a-Zr8Ge50Te23S19 (at.%) | ML-DFT (r2SCAN) (remark: a learned potential made the glass) | static relative permittivity 25.6
a-Ge42As18Te17Se23 (at.%) | ML-DFT (r2SCAN) (remark: a learned potential made the glass) | static relative permittivity 21.1
a-HfO2–Al2O3–Nb2O5–BaO (74.7 mol% HfO2, 16.3 mol% Al2O3, 4.2 mol% Nb2O5, 4.8 mol% BaO) | ML-DFT (r2SCAN) (remark: a learned potential made the glass) | static relative permittivity 16.5
amorphous Zr55Mo45 oxynitride with 35% N | ML-DFT (r2SCAN) (remark: a learned potential made the glass) | static relative permittivity 25.1